Surrogate-model predictions

Calculations on a vacancy of Si next to interstitial Fe in diamond cubic Si (space group Fd-3m) with estimated HSE06 hybrid DFT yield a pairing energy (V(Si) (q = -1) + Fe(i) (q = +1) -> (V(Si)-Fe(i)) (q = 0), positive means attraction) of 2.1 eV. Calculations on the Fe–O complex (Fe(C)–O(C)) in 4H-SiC with surrogate HSE06 hybrid DFT yield a pairing energy (Fe(C) (q = -1) + O(C) (q = +1) -> (Fe(C)-O(C)) (q = 0), positive means attraction) of 1.75 eV. With ML-HSE06 hybrid DFT, we obtain for the vacancy–Be complex (V(Hf)–Be(i)) in monoclinic HfO2 a pairing energy (EF at midgap, positive means attraction) of 4.56 eV. Calculations on Mg on Zr's site next to a vacancy of Zr in monoclinic ZrO2 (space group P21/c) with ML-estimated HSE06 hybrid DFT yield a pairing energy (neutral pair from neutral constituents, positive means attraction) of 1.14 eV. With estimated HSE06 hybrid DFT, we obtain for interstitial K next to interstitial N in wurtzite AlN (space group P63mc) a pairing energy (neutral pair from neutral constituents, positive means attraction) of 4.11 eV. Calculations on the H–Li complex (H(i)–Li(i)) in wurtzite GaN with ML-HSE06 hybrid DFT (remark: shallow levels aren't counted) yield a (0/2+) defect level above the top of the valence band of 2.21 eV. Calculations on Mo interstitial migration in zinc-blende ZnTe (space group F-43m, No. 216) (q=0) with ML-predicted HSE06 hybrid DFT yield a migration barrier of 0.98 eV. Calculations on As on O's site next to P on Zr's site in HfZrO4 (space group Pc) (an ordered alloy) with surrogate HSE06 hybrid DFT (remark: shallow levels aren't counted) yield a (2+/4+) defect level above the top of the valence band of 2.2 eV. Calculations on a vacancy of As next to interstitial Cl in zinc-blende GaAs (space group F-43m) with surrogate HSE06 hybrid DFT yield a pairing energy (V(As) (q = +1) + Cl(i) (q = -1) -> (V(As)-Cl(i)) (q = 0), positive means attraction) of 2.15 eV. With ML-predicted HSE06 hybrid DFT, we obtain for S migration by the interstitial mechanism in SiO2 (space group P3221) (α-quartz, charge +2) a migration barrier of 0.97 eV. With ML-estimated HSE06 hybrid DFT, we obtain for the Sr–Cr complex (Sr(Al)–Cr(i)) in theta-Al2O3 a pairing energy (Sr(Al) (q = 0) + Cr(i) (q = +3) -> (Sr(Al)-Cr(i)) (q = +3), positive means attraction) of 1.04 eV. With estimated HSE06 hybrid DFT, we obtain for B interstitial migration in ordered crystalline InGaZnO4 (space group P2/m, No. 10) (q=+1) a migration barrier of 1.31 eV. Calculations on the Ge–F complex (Ge(In)–F(i)) in zinc-blende InP (space group F-43m, No. 216) with ML-predicted HSE06 hybrid DFT (remark: shallow levels aren't counted) yield a (0/2+) defect level below the bottom of the conduction band of 1.32 eV. Calculations on Ag on Zn's site next to As on Zn's site in wurtzite ZnO (space group P63mc) with ML-predicted HSE06 hybrid DFT (remark: shallow levels aren't counted) yield a (0/+) defect level above the top of the valence band of 1.9 eV. Calculations on Cd on Mg's site next to Na on Mg's site in MgO (space group Fm-3m) with ML-predicted HSE06 hybrid DFT (remark: shallow levels aren't counted) yield a (−/0) defect level above the top of the valence band of 1.41 eV. Calculations on interstitial Be next to interstitial N in C (space group Fd-3m) with surrogate HSE06 hybrid DFT yield a pairing energy (Be(i) (q = +1) + N(i) (q = -1) -> (Be(i)-N(i)) (q = 0), positive means attraction) of 3.96 eV. Calculations on the Al–Re complex (Al(B)–Re(B)) in BN (space group F-43m, No. 216) with ML-estimated HSE06 hybrid DFT yield a pairing energy (EF at the CBM, positive means attraction) of 0.42 eV. Calculations on Ba interstitial migration in zinc-blende CdTe (space group F-43m, No. 216) (q=+2) with estimated r2SCAN meta-GGA yield a migration barrier of 1.08 eV.